According to ML-DD-RSH-CAM, a fluorine vacancy in monoclinic K5Y2Ge4O13F (P21/m) (remark: further charges may be stable) has an ε(+/0) − Ev of 5.9 eV.

At the ML-r²SCAN with HSE06 band edges level, a potassium-on-ruthenium antisite in triclinic KRu(PO4)2 (P-1) (remark: further charges may be stable) shows an ε(+/0) − Ev of 0.8 eV.

According to ML-r²SCAN+rVV10 with HSE06 band edges, aluminum-site silicon in tetragonal AgCd2AlTe4 (I-42m) (remark: further charges may be stable) has an ε(+/0) − Ev of 1.5 eV.

At the ML-r²SCAN with HSE06 band edges level, the oxygen self-interstitial in monoclinic Be2(SO4)(OH)2 (C2/c) (remark: further charges may be stable) shows an ε(+/0) − Ev of 1.5 eV.

At the ML-r²SCAN with HSE06 band edges level, an oxygen vacancy in trigonal Cs2TiNb6O18 (P-3m1) (remark: further charges may be stable) shows an ε(+/0) − Ev of 3.9 eV.

According to ML-r²SCAN with HSE06 band edges, oxygen-site fluorine in post-aragonite BaCO3 (remark: further charges may be stable) has an ε(+/0) − Ev of 3.5 eV.

According to ML-HSE, the strontium self-interstitial in tetragonal Sr3Al2O6 (I4/mmm) (remark: further charges may be stable) has an ε(+/0) − Ev of 3.8 eV.

According to ML-HSE, aluminum-site silicon in orthorhombic InAlN2 (Pna21) (remark: further charges may be stable) has an ε(+/0) − Ev of 2.7 eV.

According to ML-HSE, F vacancy in LiTaF6 (R-3) (remark: further charges may be stable) has an ε(+/0) − Ev of 6.9 eV.

At the ML-r²SCAN with HSE06 band edges level, zirconium-site niobium in tetragonal BaZrN2 (P4/nmm) (remark: further charges may be stable) shows an ε(+/0) − Ev of 2.1 eV.

According to ML-r²SCAN with HSE06 band edges, Cr on Tm's site in TmCrO4F (C2/m) (remark: further charges may be stable; 4f levels left out) has an ε(+/0) − Ev of 1.5 eV.

According to ML-r²SCAN with HSE06 band edges, Nb on Ti's site in TiO2 (I41/amd) (remark: further charges may be stable) has an ε(+/0) − Ev of 3.6 eV.